Surrogate-model predictions

P63/mmc Co(10-10) on Pm-3m Sc3InN(111) by ML-r2SCAN+rVV10 => W_sep 3.8 J m-2
cesium chloride (100) (Pm-3m) grown on copper aluminum oxide (01-12) (R-3m) by ML-r2SCAN+rVV10 => W_sep 0.63 J m-2
cesium lead bromide (100) (Pm-3m) grown on Sr3Sn2O7(100) (Cmcm) by ML-r2SCAN+rVV10 => W_sep 0.87 J m-2
rhenium(0001) (P63/mmc) grown on zinc metagermanate (0001) (R-3) by ML-r2SCAN+rVV10 (remark: this method failed a lab check: work of separation) => W_sep 2.3 J m-2
Ir3Si(001) (I4/mcm) grown on copper(111) (Fm-3m) by ML-r2SCAN+rVV10 => W_sep 4.23 J m-2
Co2MnSn(111) (Fm-3m) grown on Ti2AlC(0001) (P63/mmc) by ML-r2SCAN+rVV10 => W_sep 4.99 J m-2
molybdenum disilicide (110) (I4/mmm) grown on Sr3Ti2O7(001) (I4/mmm) by ML-r2SCAN+rVV10 (remark: this method failed a lab check: work of separation) => W_sep 1.07 J m-2
gadolinium orthogallate (001) (Pnma) grown on silver aluminum telluride (110) (I-42d) by ML-r2SCAN+rVV10 => W_sep 0.75 J m-2
V3Sb(111) (Pm-3n) grown on ruthenium(10-10) (P63/mmc) by ML-r2SCAN+rVV10 => W_sep 5.22 J m-2
Nb2AlC(0001) (P63/mmc) grown on lead iodide (0001) (P63mc) by ML-r2SCAN+rVV10 (remark: this method failed a lab check: work of separation) => W_sep 1.09 J m-2
rhenium(0001) bonded to molybdite-structured molybdenum trioxide (100) by ML-r2SCAN+rVV10 (remark: this method failed a lab check: a work of adhesion's change between two substrates) => W_sep 1.33 J m-2
LaRu2(100) (Fd-3m) grown on ScPt3(100) (Pm-3m) by ML-r2SCAN+rVV10 => W_sep 3.95 J m-2
molybdenum disulfide (0001) (R3m) grown on NaScO2(0001) (R-3m) by ML-r2SCAN+rVV10 => W_sep 0.42 J m-2
SrSn2As2(0001) (R-3m) grown on selenium(10-10) (P3121) by ML-r2SCAN+rVV10 (remark: this method failed a lab check: work of separation) => W_sep 0.33 J m-2
gold(111) (Fm-3m) grown on molybdenum dioxide (001) (P42/mnm) by ML-r2SCAN+rVV10 => W_sep 1.45 J m-2
Ba2ZnBi2(010) (Ibam) grown on barium hexafluorotitanate (01-12) (R-3m) by ML-r2SCAN+rVV10 => W_sep 0.6 J m-2
ruthenium dioxide (100) (P42/mnm) grown on magnesium tetraboride (101) (Pnma) by ML-r2SCAN+rVV10 (remark: this method failed a lab check: work of separation) => W_sep 2.76 J m-2
P-3m1 CaCd2P2(10-11) on Pc Ag2ZnSiS4(010) by ML-r2SCAN+rVV10 => W_sep 0.61 J m-2
ScPd3(110) (Pm-3m) grown on AlInAs2(001) (P-4m2) [zincblende (100)] by ML-r2SCAN+rVV10 (remark: this method failed a lab check: work of separation) => W_sep 2.33 J m-2
Co2FeSi(100) (Fm-3m) grown on YAg(110) (Pm-3m) by ML-r2SCAN+rVV10 => W_sep 3.33 J m-2
titanium(0001) bonded to rock salt-structured titanium nitride (110) by ML-r2SCAN+rVV10 (remark: this method has passed no lab check, and failed one on pairs that react) => W_sep 4.6 J m-2
molybdenum dioxide (100) (P42/mnm) grown on strontium bismuth tantalate (100) (Cmc21) by ML-r2SCAN+rVV10 (remark: this method failed a lab check: work of separation) => W_sep 1.3 J m-2
yttrium fluoride (010) (Pnma) grown on Te2SO7(010) (Pmn21) by ML-r2SCAN+rVV10 => W_sep 0.23 J m-2
P-3m1 Ge2Sb2Te5(0001) on P63/mmc LaSeF(10-12) by ML-r2SCAN+rVV10 => W_sep 0.41 J m-2